The numbers that follow are not calculations or measurements: all are machine-learned estimates of what the specified method would give. Some random noise has been added.

For a system consisting of X1 oxyorthosilicate-type La2SiO5(100) covered first with an amount of H equivalent to 3/4 ML and then with Co(0001) (remark: this method failed a lab check: a work of adhesion's change between two substrates), the surrogate r2SCAN+rVV10 separation energy per unit area (after relaxation, impurity kept on the side that minimizes the energy) is 0.5 J/m².
This section concerns a pair of adjacent defects in bulk hexagonal BN comprising the C-on-N substitution and Cr at an interstitial site, whose binding energy (neutral pair relative to its separate neutral parts, positive if bound) in surrogate HSE06 is 4.0 eV.
The table lists the surrogate r2SCAN relaxed separation work for Au(001) on Pd2Si(11-21) (Fe2P structure) with O at 0.40 monolayer coverage trapped beneath the film (remark: not checked against measurements) as 1.0 J/m².
At the surrogate HSE06 level, the pair stabilization energy (energy saved by combining two neutral defects into a neutral complex) for the nearest-neighbour pair of Si on the As sublattice and an extra O atom between lattice sites in GaAs is about 1.2 eV.
Density functional theory with surrogate HSE06 puts the pair binding energy for the 1NN complex of a single vanadium interstitial with the Mo_Si substitutional defect in Si (Fd-3m) (remark: all defects neutral) at 2.4 eV.
